ML-r²SCAN predicts that RhTh3Te2 (P4/mmm) has an ωp,max of 3.9 eV.

ML-r²SCAN predicts that Ba2NiAu3Ga4 (P-4m2) has an ωp,max of 4.7 eV.

ML-r²SCAN gives Sc4Rh4Ge3 (C2/c) an ωp,max of 2.5 eV.

ML-r²SCAN gives Mo2Zn3Sn (P63/mmc) an ωp,max of 3.3 eV.

ML-r²SCAN predicts that Nb3PtAu5 (P-62m) has an ωp,max of 4.4 eV.

ML-r²SCAN predicts that Au8Al3 (C2/m) has an ωp,max of 6.8 eV.

ML-r²SCAN predicts that Nb2Fe3Zn (P63/mmc) has an ωp,max of 2.7 eV.

ML-r²SCAN predicts that Ba2Pd4AuIn3 (I-4) has an ωp,max of 4.5 eV.

ML-r²SCAN predicts that TaMo2N3 (P-6m2) has an ωp,max of 5.2 eV.

ML-r²SCAN gives La5CoAu4 (P4/mmm) an ωp,max of 4.4 eV.

ML-r²SCAN predicts that CoFeRh6 (P4/mmm) has an ωp,max of 6.0 eV.

ML-r²SCAN predicts that Mg15In (P-6m2) has an ωp,max of 6.1 eV.